Surrogate-model predictions

| formula | symmetry | case | theory | remark | result |
|---|---|---|---|---|---|
| zinc-blende GaAs | F-43m | B on Ga's site next to Mo on Ga's site | ML-HSE06 | shallow levels aren't counted | (+2/+1) CTL above the VBM 0.18 eV |
| beta-trisilicon tetranitride | P6_3/m, No. 176 | B substitutional on Si complexed with a C substitutional on N | surrogate HSE06 | shallow levels aren't counted | (+1/0) CTL above the VBM 0.72 eV |
| low quartz (silicon dioxide) | - | Y substitutional on Si complexed with an Y substitutional on Si | ML-predicted HSE06 | shallow levels aren't counted | (+1/0) CTL above the VBM 1.37 eV |
| sapphire (aluminium oxide) | - | Fe substitutional on Al complexed with the N interstitial | estimated HSE06 | shallow levels aren't counted | (+2/+1) CTL above the VBM 1.39 eV |
| m-zirconium oxide | - | Mn interstitial complexed with the O self-interstitial | estimated HSE06 | shallow levels aren't counted | (-2/-3) CTL above the VBM 4.89 eV |
| 4H-SiC | P63mc | F on C's site next to interstitial Be | ML-HSE06 | shallow levels aren't counted | (+1/0) CTL above the VBM 2.35 eV |
| anatase TiO2 | I41/amd | Zr on Ti's site next to interstitial Cu | estimated HSE06 | shallow levels aren't counted | (+2/+1) CTL above the VBM 2.05 eV |
| gallium(III) nitride | - | Se substitutional on N complexed with a Si substitutional on N | ML-estimated HSE06 | shallow levels aren't counted | (+2/+1) CTL above the VBM 0.88 eV |
| beta-gallia | - | Cl substitutional on O complexed with a Sr substitutional on Ga | ML-HSE06 | shallow levels aren't counted | (+2/+1) CTL above the VBM 0.43 eV |
| monoclinic hafnium dioxide | - | Ta substitutional on Hf complexed with a W substitutional on Hf | ML-estimated HSE06 | shallow levels aren't counted | (+2/+1) CTL above the VBM 3.28 eV |
| aluminium nitride | - | Ga substitutional on Al complexed with the Be interstitial | estimated HSE06 | shallow levels aren't counted | (+2/0) CTL above the VBM 3.79 eV |
| elemental silicon | - | substitutional Se complexed with the Cu interstitial | ML-HSE06 | shallow levels aren't counted | (+2/+1) CTL above the VBM 0.11 eV |